Estimated by a model fitted to DFT

Se(O) diffusing via V(O) with charge +2 in Y2O3 (Ia-3) (bixbyite) was studied in estimated r2SCAN, where its energy barrier for diffusion (excluding formation) equals 2.18 eV.

The nearest-neighbour pair of an empty O lattice site and an extra Co atom between lattice sites in anatase TiO2 was studied in ML-predicted HSE06, where its binding energy evaluated at the host's own trapped hole's level equals -0.33 eV.

Within surrogate HSE06, the nearest-neighbour pair of an interstitial Co atom and I at a site normally held by N in h-BN (P63/mmc) is found to have a binding energy (positive if they attract) (between neutral defects) of 1.12 eV.

Within surrogate HSE06, the As_Hf-Sr_Hf complex in monoclinic HfO2 (P21/c) is found to have a binding energy (positive if they attract) (As_Hf(-3) + Sr_Hf(-2) → As_Hf–Sr_Hf(-5)) of -0.87 eV.

Hf on interstitial sites in the +2 charge state in AlN (wurtzite) was studied in ML-predicted HSE06, where its migration barrier equals 1.96 eV.

Within estimated HSE06, Si at a Ga site paired with Ti at a Ga site in ZB GaAs is found to have a binding energy (positive if they attract) (Si_Ga(+1) + Ti_Ga(+1) → Si_Ga–Ti_Ga(+2)) of -0.28 eV.

Substitutional Cu on the C sublattice diffusing with a C vacancy with charge -2 in 4H-SiC was studied in ML-r2SCAN, where its migration enthalpy equals 3.69 eV.

Ag on the In site next to Se replacing a P atom in zinc-blende InP was studied in ML-HSE06, where its charge-conserving binding energy for Ag_In(-1) + Se_P(+1) → Ag_In–Se_P(0) equals 0.61 eV.

Within ML-estimated HSE06, substitutional Sr on the Ge sublattice beside La in place of one Ge atom in rutile GeO2 (remark: shallow levels aren't counted) is found to have a (-2/-3) level measured from the valence band maximum of 2.07 eV.

Within ML-HSE06, a complex of a Ga atom at an interstitial site and an extra, interstitial N atom in α-GaN is found to have a binding energy for all-neutral constituents of 3.03 eV.

Within estimated HSE06, an extra, interstitial H atom beside I in place of one N atom in β-Si3N4 is found to have a neutral-state association energy of 2.24 eV.

Within ML-predicted HSE06, a single Fe atom replacing Sn adjacent to a single F interstitial in rutile SnO2 (remark: shallow levels aren't counted) is found to have a 0/-1 charge-state transition energy above the VBM of 1.41 eV.